Crystal; Theory; Interfacial energy γ [J/m²]
VNi2Ga on GaN(10-10); ML-r2SCAN; 1.5
V3Ir contact on 4H-SiC(000-1); ML-r2SCAN; 2.1